Estimates from a network trained on simulations for possibly hypothetical materials (not simulated directly).

non-crystalline Ta0.8Ga0.12B0.08Ox was studied in ML-r2SCAN+rVV10 (remark: a learned potential made the glass), where its mass density ρ_m equals 6.90 g/cm^3. Within ML-r2SCAN+rVV10, non-crystalline titanium lanthanum tellurium oxynitride (Ti0.48La0.41Te0.11O1.013N0.522) (remark: a learned potential made the glass) is found to have a mass density ρ_m of 5.32 g/cm^3. Within ML-r2SCAN+rVV10, a-Ag0.42In0.37Ge0.21 (remark: a learned potential made the glass) is found to have a mass density ρ_m of 7.51 g/cm^3. Within ML-r2SCAN, a-Fe0.58B0.3Mo0.12 (remark: a learned potential made the glass) is found to have a mass density ρ_m of 7.56 g/cm^3. Within ML-r2SCAN+rVV10, non-crystalline aluminum hafnium lanthanum silicon oxynitride (Al0.68Hf0.18La0.1Si0.04O1.232N0.252) (remark: a learned potential made the glass) is found to have a mass density ρ_m of 4.93 g/cm^3. Within ML-r2SCAN+rVV10, non-crystalline Si0.39Zn0.3Sn0.18Ga0.13O1.64 (remark: a learned potential made the glass) is found to have a mass density ρ_m of 4.28 g/cm^3. Within ML-r2SCAN+rVV10, amorphous Hf89Co11 oxynitride with 5% N (remark: a learned potential made the glass) is found to have a mass density ρ_m of 9.31 g/cm^3. amorphous Ta38Ge24Nb24Hf14 oxide was studied in ML-r2SCAN+rVV10 (remark: a learned potential made the glass), where its mass density ρ_m equals 6.01 g/cm^3.